Surrogate-model predictions

Calculations on A15 Nb₃Au(111) grown on chalcopyrite-type CuPN₂(110) with estimated r²SCAN+rVV10 (remark: this method failed a lab check: work of separation) yield a W_sep of 3.6 J/m^2.
With estimated r²SCAN+rVV10, we obtain for hexagonal Nb₃S₄(10-10) grown on tetragonal CaO₂(001) (remark: this method failed a lab check: work of separation) a W_sep of 3 J/m^2.
Calculations on Fm-3m TiN(100) on R-3c LaAlO3(11-20) with estimated r²SCAN+rVV10 (remark: this method failed a lab check: work of separation) yield a W_sep of 1.4 J/m^2.
Calculations on L12 ThRh₃(100) grown on tetragonal Na₂HgO₂(001) with estimated r²SCAN+rVV10 (remark: this method failed a lab check: work of separation) yield a W_sep of 1 J/m^2.